Surrogate-model predictions

Formula & Functional & Remark & Interfacial work of separation [J/m^2] \\
\hline
orthorhombic Mo$_{2}$C (111)/tetragonal CaMoO$_{4}$ (101) & ML-predicted r²SCAN+rVV10 & this method failed a lab check: work of separation & 1.64 \\
cubic ZrRh$_{3}$ (110)/tetragonal CuAu (110) & ML-predicted r²SCAN+rVV10 & - & 3.41 \\
hexagonal TiSe (10$\bar{1}$0)/rock-salt TmN (100) & ML-predicted r²SCAN+rVV10 & this method failed a lab check: work of separation & 0.77 \\
I4/mcm Mo2B(001) on P63/mmc Pt2Si3(10-10) & ML-predicted r²SCAN+rVV10 & - & 3.85 \\
Fddd TiSi2(001) on Fm-3m ZrN(100) & ML-predicted r²SCAN+rVV10 & - & 2.15 \\
tetragonal Mo$_{2}$B (001)/cubic ZnS (100) & ML-predicted r²SCAN+rVV10 & this method failed a lab check: work of separation & 2.81 \\
bcc Nb (110)/bcc W (110) & ML-predicted r²SCAN+rVV10 & - & 5.53 \\
Cmcm KCuO2(110) on Pnnm FeAs2(001) & ML-predicted r²SCAN+rVV10 & - & 1.05 \\
Fd-3m YNi2(111) on Cmcm Hf3AlN(001) & ML-predicted r²SCAN+rVV10 & - & 3.01 \\
delafossite PtCoO$_{2}$ (01$\bar{1}$2)/tetragonal NbAs (103) & ML-predicted r²SCAN+rVV10 & - & 1.7 \\
Pnnm OsP2(010) on Pnma LaYO3(110) & ML-predicted r²SCAN+rVV10 & - & 1.56 \\
tetragonal FePt (001)/orthorhombic Rb$_{2}$Se$_{3}$ (010) & ML-predicted r²SCAN+rVV10 & this method failed a lab check: work of separation & 1.86 \\
tetragonal YSi$_{2}$ (103)/rhombohedral AgInO$_{2}$ (01$\bar{1}$2) & ML-predicted r²SCAN+rVV10 & this method failed a lab check: work of separation & 1.41 \\
CsCl-type YbPd (110)/tetragonal CuAl$_{2}$ (101) & ML-predicted r²SCAN+rVV10 & - & 2.47 \\
B2 TbMg (100)/hexagonal MoS$_{2}$ (0001) & ML-predicted r²SCAN+rVV10 & this method failed a lab check: work of separation & 2.07 \\
TiSi2-type RuAl$_{2}$ (001)/orthorhombic BaSi$_{2}$O$_{5}$ (100) & ML-predicted r²SCAN+rVV10 & - & 0.35 \\